Estimated by a model fitted to DFT

formula; symmetry; case; theory; remark; result
zinc-blende AlAs; -; extra, interstitial Ni atom beside Zn in place of one Al atom; ML-estimated HSE06; shallow levels aren't counted; 0/-1 level, VBM-referenced 0.97 eV
β-Si3N4; -; nearest-neighbor pair of interstitial chromium and interstitial beryllium; ML-HSE06; -; binding energy for E_F pinned at the conduction band's bottom 0.85 eV
4H-SiC; -; 1NN complex of the Be_i defect with a single F interstitial; estimated HSE06; -; binding energy (Fermi level at mid-gap) 1.9 eV
HfSiO4; I41/amd; H atom at an interstitial site beside substitutional S on the O sublattice; ML-estimated HSE06; shallow levels aren't counted; +5/+3 level relative to the VBM 0.48 eV
monoclinic ZrO2; P21/c; K occupying one Zr site in the first coordination shell of the Al-on-Zr substitution; estimated HSE06; shallow levels aren't counted; transition level for 0/-1 relative to the VBM 1.29 eV
zinc-blende GaAs; -; Ti on Ga's site next to interstitial Li; estimated HSE06; -; complex binding energy, Ti_Ga(0) + Li_i(+1) → Ti_Ga–Li_i(+1) 0.05 eV
Hf0.5Zr0.5O2 in hafnia's polar orthorhombic form, with Hf and Zr in alternate (001) planes; -; Ag_Hf-C_Hf complex; surrogate HSE06; shallow levels aren't counted; -2/-3 charge-state transition energy above the VBM 1.89 eV
rutile TiO2; P42/mnm; interstitial Fe beside Si in place of one Ti atom; surrogate HSE06; -; energy lowering upon pairing, Si_Ti(0) + Fe_i(0) → Si_Ti–Fe_i(0) 0.24 eV
cubic ZnS; -; substitutional Nb on the Zn sublattice next to an O atom at an interstitial site; estimated HSE06; -; binding energy (positive if they attract) (Nb_Zn(+1) + O_i(0) → Nb_Zn–O_i(+1)) 0.39 eV
hexagonal GaN; -; one I atom in place of a host N atom directly beside F occupying one N site; ML-HSE06; -; binding energy (positive if they attract) (F_N(0) + I_N(+2) → F_N–I_N(+2)) 1 eV
C; Fd-3m; Be atom occupying a C site next to a Sc_C substitution; ML-HSE06; shallow levels aren't counted; transition level for +1/0 relative to the VBM 0.75 eV
zinc-blende CdTe; -; S_Te-Cr_i complex; ML-predicted HSE06; -; binding energy at E_F = the valence band's top 0.16 eV